These calculated values have been blurred a little, so none is exact.

Method: approximate PBE0; property: E$_b$ (Ge$_{\mathrm{Si}}^{×}$ + H$_{\mathrm{i}}$′ ⇌ (Ge$_{\mathrm{Si}}$–H$_{\mathrm{i}}$)′, isolated defects minus complex); structure: a complex of an interstitial H atom and Ge incorporated on the Si sublattice in α-quartz SiO$_2$; value: about 0.6 eV.
The table lists the approximate r2SCAN+rVV10 with HSE06 band edges valence band offset of WSe$_2$ with respect to GeSe for the GeSe/WSe$_2$ vdW heterojunction (remark: this method failed a lab check: barrier for holes) as about -0.62 eV.
The table lists the approximate r2SCAN (VASP, relaxed, k points: 4) E$_{seg}$ relative to the bulk for sample 3 of the contact of amorphous Ti$_{0.33}$Si$_{0.67}$ on silicon with Si replaced by P at plane 3, site 1 (4 Si neighbours) as about -0.7 eV.
Applied to antimony occupying Ge or Si lattice sites at the interface of germanium on (001)-oriented silicon (1.69×10¹⁴ per cm²), approximate hybrid DFT (HSE06) gives the energy of segregation from the germanium interior to the interface as about -0.14 eV.
Our approximate hybrid DFT (HSE06) estimate of the E$_b$ (neutral defects, isolated defects minus complex) for a complex of Ta incorporated on the Hf sublattice and Ga incorporated on the Hf sublattice in hafnium zirconium oxide (HfZrO$_4$) (Pc, an ordered alloy) is about 4.3 eV.
Modelling migration of the O$_{\mathrm{C}}$–V$_{\mathrm{C}}$ pair in rock-salt TiC with approximate DFT (r2SCAN), one finds that the highest transition state energy for dopant hopping is 3.7 eV.
The approximate DFT (r2SCAN) data give the E$_b$ (solute–vacancy, positive = attractive) for migration of the Cr$_{\mathrm{Cu}}$–V$_{\mathrm{Cu}}$ pair in fcc Cu as about 0.0 eV.
The E$_b$ (solute–vacancy, positive = attractive) for migration of the Ge$_{\mathrm{Pt}}$–V$_{\mathrm{Pt}}$ pair in fcc Pt, according to approximate DFT (r2SCAN), is 0.22 eV.
The approximate r2SCAN+rVV10 data give the unrelaxed work of adhesion for the WS$_2$ monolayer/Ir (111) interface as 1.6 J/m2.
The approximate hybrid DFT (HSE06) value of the highest transition state energy for dopant hopping for migration of the In$_{\mathrm{Ge}}$–V$_{\mathrm{Ge}}$ pair in rutile GeO$_2$ (net charge -5) (remark: The guest and the vacancy have formal charges of one sign, so they may repel, and be kept together only by the definition) is about 2.52 eV.
The metastable (4-/5-) level's depth below the conduction band minimum for Ti on Hf's site next to interstitial O in HfO2 (Pca21), according to approximate hybrid DFT (HSE06), is 0.32 eV.
